Estimates, from a fitted model

Columns: ML-estimated ε_0; ML-estimated bulk modulus [GPa]; ML-estimated fundamental gap [electron volts]; ML-estimated energy of formation [eV/atom]
Ba2PHO5: 11.0 65 6.4 -2.86
Ga<sub>3</sub>S<sub>7</sub>: 10.6 26 2.7 -0.67
KEuO<sub>2</sub>: 12.5 80 3.5 -2.79
Li<sub>5</sub>InMo<sub>4</sub>O<sub>16</sub>: 8.1 48 3.7 -2.16
AsHgO3: 11.9 66 3.0 -1.10
VSO<sub>4</sub>: 7.2 43 2.3 -1.87
YbAsS4: 10.8 34 1.9 -0.92
boron monoxide: 3.82 43 5.2 -2.08
In<sub>2</sub>Si<sub>2</sub>Se<sub>7</sub>: 10.9 32 2.1 -0.61
Sr3Cu2(BrO2)2: 9.9 66 1.5 -2.18
NaSr<sub>2</sub>LaSi<sub>4</sub>O<sub>12</sub>: 9.3 90 6.8 -3.32
iron thioaluminate: 10.4 59 1.9 -1.15
KCa0.01V2Ag0.99O6: 11.8 42 2.1 -2.09
Er<sub>2</sub>Eu<sub>2</sub>Br<sub>2</sub>O<sub>5</sub>: 12.4 74 2.9 -3.40
Nd2ZnGeO6: 20.0 170 4.6 -2.93
Ca<sub>0.78</sub>Sr<sub>0.22</sub>MnO<sub>3</sub>: 36.2 180 1.5 -2.58
Cs<sub>3</sub>SbAl<sub>0.0059</sub>B<sub>0.0531</sub>O<sub>4.089</sub>: 8.5 31 3.9 -1.85
KYb(SeO4)2 [Pbcn]: 8.3 45 3.5 -1.78
Mn<sub>4</sub>Si<sub>6</sub>Ni<sub>6</sub>CO<sub>24</sub>: 8.3 130 4.1 -2.27
Li<sub>2</sub>Y<sub>2</sub>Sc<sub>2</sub>FeS<sub>8</sub>: 14.8 69 1.7 -1.93
In<sub>7</sub>P<sub>9</sub>O<sub>24</sub>: 8.8 41 4.3 -2.09
Na0.15Li2.85SbB0.059O4.089: 11.0 90 4.6 -2.12
NdSmS3: 20.7 80 2.2 -2.35
Sr2GdNbO6: 31.6 140 4.0 -3.37
K<sub>5</sub>Zr<sub>2</sub>Cd<sub>3</sub>F<sub>19</sub>: 8.6 43 7.3 -3.25
Rb<sub>3</sub>Yb(PO<sub>4</sub>)<sub>2</sub>: 9.0 57 4.0 -2.88
Cs<sub>2</sub>TeSe<sub>3</sub>O<sub>12</sub>: 8.9 27 3.4 -1.16
Sr<sub>3</sub>GePtWO<sub>10</sub>: 15.3 130 2.4 -2.44
LiTaNiO<sub>4</sub>: 15.2 140 3.5 -2.45
Ba<sub>8</sub>Ca<sub>2</sub>Ta<sub>4</sub>CrO<sub>23</sub>: 29.2 120 3.1 -3.25
ZrCdO<sub>3</sub>: 19.8 160 4.3 -2.81
NdTiNbO<sub>6</sub>: 34.7 140 3.5 -3.35